Surrogate-model predictions

Crystal; Theory; Work of separation (WoS) [J m-2]
LaBr3(10-10) (P63/m) grown on GaAs(111)B (F-43m); ML-predicted r2SCAN+rVV10; 0.24